compound  theory  remark  EWF [eV]
crystalline Rh$_{3}$Ti/a-Al$_{2}$O$_{3}$ stack, with 7 interfacial O atoms per nm²  ML-r²SCAN  a learned potential made the glass; this method failed a lab check  5.75
Zr3Ti on amorphous Al2O3  ML-r²SCAN  a learned potential made the glass; this method failed a lab check  3.69
PbZr on amorphous HfO2  ML-r²SCAN  a learned potential made the glass; this method failed a lab check  3.66
Ta3Mn on amorphous ZrO2  ML-r²SCAN  a learned potential made the glass; this method failed a lab check  3.95
Ca3Pt on amorphous ZrO2 with 4.5 O/nm² between them  ML-r²SCAN  a learned potential made the glass; this method failed a lab check  3.53
ZrZn on amorphous HfO2  ML-r²SCAN  a learned potential made the glass; this method failed a lab check  3.61
crystalline Nb$_{3}$Mo/a-HfO$_{2}$ stack  ML-r²SCAN  a learned potential made the glass; this method failed a lab check  3.82
crystalline NbTaN$_{2}$/a-Al$_{2}$O$_{3}$ stack, with 7 interfacial O atoms per nm²  ML-r²SCAN  a learned potential made the glass; this method failed a lab check  5.90